Every entry in this file is a machine-learned estimate of what the listed functional would return, not a calculated or measured result. Some random noise has been added.

Checked the ML-estimated HSE06 neutral-pair binding energy for the W interstitial with Na on a host lattice site as its nearest neighbour in Ge and got about 2.8 eV.
For the first-neighbour pair formed by a single Sr atom replacing Ce and the O vacancy in CeO2 (Fm-3m) (remark: all defects neutral), we find the ML-estimated HSE06 defect-pair binding energy to be about 2.9 eV.
Applied to the In-on-Si substitution placed at the amorphous CaO-on-Si(001) interface (remark: an idealized interface; a learned potential made the glass), ML-estimated r2SCAN gives the interface segregation energy (referenced to the dopant inside the semiconductor, negative if the best interface site attracts it) as -0.1 eV.
The ML-estimated HSE06 result for the pair binding energy (neutral charge states, negative if unbound) of the La_Ge substitutional defect paired with Pd occupying one Ge site at nearest-neighbour distance in germanium is about 1.84 eV.
The ML-estimated r2SCAN functional places the interfacial segregation energy (energy at the preferred interface site, taking the semiconductor interior as zero) for Fe at an interstitial site at the interface of Hf3Ge2 on Ge(110) (remark: an idealized interface) at -2.7 eV.
We report the ML-estimated HSE06 binding energy (cost of moving the two defects far apart, all species neutral) for a pair of adjacent defects in SiGe (F-43m) comprising a single Re atom replacing Si and a single Sc atom replacing Si as 0.4 eV.
The ML-estimated r2SCAN number for the dopant segregation energy (positive if the dopant prefers the semiconductor interior to every interface site) of substitutional Bi placed at the TiRh3-on-Si(001) interface (remark: an idealized interface) is -1.14 eV.
With the ML-estimated r2SCAN functional, the segregation energy (final minus initial energy as the dopant leaves the semiconductor interior for the best interface site) for an extra Ru atom between lattice sites located at the Si(110)/V3Ge (relaxed from COD 1538974) boundary (remark: an idealized interface) works out to -2.5 eV.
Going by ML-estimated HSE06, the binding energy (cost of moving the two defects far apart, all species neutral) for a pair of adjacent defects in germanium comprising Be on the Ge sublattice and a single O atom replacing Ge should be about 1.1 eV.
With the ML-estimated HSE06 functional, the cumulative binding energy for a vacancy decorated with two As and two N on adjacent substitutional sites in Ge (Fd-3m) (remark: all defects neutral) works out to about 6.60 eV.
Note that the ML-estimated r2SCAN best-site segregation energy for the RhSb/Si(001) heterointerface hosting interstitial Hf (remark: an idealized interface) is about -2.9 eV.
Within ML-estimated HSE06, the association energy (energy released on pairing, with all species neutral) for the nearest-neighbour configuration of a single N atom replacing O and the S_i defect in bixbyite In2O3 comes to about 2.02 eV.
Estimated relaxed separation energy per unit area for the Ag(111)/LaScO3(001) (orthorhombic perovskite structure) boundary decorated with Mn at a dose of 5.7e14 cm^-2 (remark: this method failed a lab check: a work of adhesion's change between two substrates) (ML-estimated r2SCAN+rVV10): 1.7 J/m2.
